Machine-learning estimates, not calculations

{"compound": "P61 In2Se3(10-10) on Cmc21 K2S3(100)", "method": "surrogate r2SCAN+rVV10", "work of separation (WoS) [J/m2]": 0.46}
{"compound": "P42/mnm CrO2(101) on Pm-3m SmRh(110)", "method": "surrogate r2SCAN+rVV10", "work of separation (WoS) [J/m2]": 3.28}
{"compound": "Ca(111) on YF3(001) (β-YF3 structure)", "method": "surrogate r2SCAN+rVV10", "remark": "this method failed a lab check: a work of adhesion's change between two substrates", "interfacial cleavage energy [J/m2]": 1}
{"compound": "hexagonal Co (0001) on hexagonal Hf (10-11)", "method": "surrogate r2SCAN+rVV10", "work of separation (WoS) [J/m2]": 4.48}
{"compound": "orthorhombic PtGe2 (110) on fcc Pb (111)", "method": "surrogate r2SCAN+rVV10", "work of separation (WoS) [J/m2]": 1.13}
{"compound": "hexagonal MnBi (10-10) on stannite Cu2CdGeTe4 (110)", "method": "surrogate r2SCAN+rVV10", "remark": "this method failed a lab check: work of separation", "work of separation (WoS) [J/m2]": 0.95}
{"compound": "1T-PdTe2 (0001) on fcc Pd (100)", "method": "surrogate r2SCAN+rVV10", "work of separation (WoS) [J/m2]": 2.46}
{"compound": "C15 HfMo2 (110) on cubic SrO (100)", "method": "surrogate r2SCAN+rVV10", "remark": "this method failed a lab check: work of separation", "work of separation (WoS) [J/m2]": 1.65}
{"compound": "Pm-3m YAg(100) on I4/mmm SnF4(001)", "method": "surrogate r2SCAN+rVV10", "remark": "this method failed a lab check: work of separation", "work of separation (WoS) [J/m2]": 5.16}
{"compound": "tetragonal Ti5Se4 (110) on cementite-type Cr3C (010)", "method": "surrogate r2SCAN+rVV10", "work of separation (WoS) [J/m2]": 2.88}
{"compound": "antifluorite Ir2P (111) on hexagonal TaSi2 (10-11)", "method": "surrogate r2SCAN+rVV10", "work of separation (WoS) [J/m2]": 3.83}
{"compound": "tetragonal InGaAs2 (112) [zincblende (110)] on tetragonal Cu2ZnSiTe4 (110)", "method": "surrogate r2SCAN+rVV10", "work of separation (WoS) [J/m2]": 0.74}
{"compound": "orthorhombic Ag3Sn (100) on hexagonal Ti (0001)", "method": "surrogate r2SCAN+rVV10", "work of separation (WoS) [J/m2]": 3.16}
{"compound": "film of Pd (111) on TiO2 (110) (brookite structure)", "method": "surrogate r2SCAN+rVV10", "remark": "this method failed a lab check: a work of adhesion's change between two substrates", "interfacial cleavage energy [J/m2]": 1.02}
{"compound": "Ir(001) on Ta-ended TaN(10−12) (tungsten carbide structure)", "method": "surrogate r2SCAN+rVV10", "remark": "this method has passed no lab check, and failed one on pairs that react", "interfacial cleavage energy [J/m2]": 6.01}
{"compound": "cubic Tl2PtCl6 (111) on cubic SrF2 (111)", "method": "surrogate r2SCAN+rVV10", "work of separation (WoS) [J/m2]": 0.35}
{"compound": "hexagonal V2AlC (0001) on orthorhombic LaGaO3 (110)", "method": "surrogate r2SCAN+rVV10", "remark": "this method failed a lab check: work of separation", "work of separation (WoS) [J/m2]": 2.98}
{"compound": "RuAl(110) on Ga2O3(0001) (corundum structure)", "method": "surrogate r2SCAN+rVV10", "remark": "this method failed a lab check: a work of adhesion's change between two substrates", "interfacial cleavage energy [J/m2]": 1.57}
{"compound": "film of RuAl (110) on TiO2-ended BaTiO3 (001) (cubic perovskite structure)", "method": "surrogate r2SCAN+rVV10", "remark": "this method failed a lab check: a work of adhesion's change between two substrates", "interfacial cleavage energy [J/m2]": 1.99}
{"compound": "Pm-3m LaPd3(111) on R-3c InF3(11-20)", "method": "surrogate r2SCAN+rVV10", "remark": "this method failed a lab check: work of separation", "work of separation (WoS) [J/m2]": 1.64}
{"compound": "cubic HfW2 (100) on rutile IrO2 (100)", "method": "surrogate r2SCAN+rVV10", "work of separation (WoS) [J/m2]": 6.06}
{"compound": "hexagonal Co (0001) on cubic La (111)", "method": "surrogate r2SCAN+rVV10", "work of separation (WoS) [J/m2]": 3.36}
{"compound": "L12 Ni3Si (110) on spinel ZnRh2O4 (110)", "method": "surrogate r2SCAN+rVV10", "remark": "this method failed a lab check: work of separation", "work of separation (WoS) [J/m2]": 3.67}
{"compound": "fluorite-type PrH2 (111) on bcc Nb (111)", "method": "surrogate r2SCAN+rVV10", "work of separation (WoS) [J/m2]": 2.39}